Estimates for ideal, clean interfaces

{"formula": "orthorhombic Na2PtO2(001) grown on cubic SnTe(110)", "xc": "surrogate r2SCAN+rVV10", "W_sep [J m-2]": 0.49}